Surrogate-model predictions for materials that may not exist (not simulated directly):

Task: estimate the ML-DFT-r2SCAN result for Ba3CO7 [P1].
Answer: estimated direct gap Eg^dir 3.70 eV

Q: What does ML-DFT-HSE06 give for Cs2HgO2 [I4/mmm]?
A: The estimated direct gap Eg^dir is 3.67 eV.

Task: estimate the ML-r²SCAN+rVV10 result for ThSrCs2S4 [P2/m].
Answer: estimated direct gap Eg^dir 2.53 eV

Q: What does ML-DFT-HSE06 give for Ca4P2S [Cc]?
A: The estimated direct gap Eg^dir is 2.43 eV.

Task: estimate the ML-DFT-r2SCAN result for Co2Sb24Ir2Os3 [C2/m].
Answer: estimated direct gap Eg^dir 0.37 eV

Task: estimate the ML-DFT-r2SCAN result for Sr2OF2 [P42/nmc].
Answer: estimated direct gap Eg^dir 3.69 eV

Task: estimate the ML-r²SCAN+rVV10 result for In2TlCa3P2Se10 [P-3m1].
Answer: estimated direct gap Eg^dir 0.84 eV

Task: estimate the ML-DFT-r2SCAN result for SrLaZnIrO6 [Pc].
Answer: estimated direct gap Eg^dir 0.31 eV

Task: estimate the ML-DFT-HSE06 result for BeCu2SiS4 [I-4].
Answer: estimated direct gap Eg^dir 3.21 eV

Q: What does ML-DFT-r2SCAN give for AmY6Nd2Br3O12 [P21/c] (remark: 4f levels left out)?
A: The estimated direct gap Eg^dir is 0.64 eV.

Task: estimate the ML-DFT-r2SCAN result for MoSc3N5 [C2/c].
Answer: estimated direct gap Eg^dir 0.93 eV

Q: What does ML-DFT-r2SCAN give for HfLiSN [P4/mmm]?
A: The estimated direct gap Eg^dir is 1.06 eV.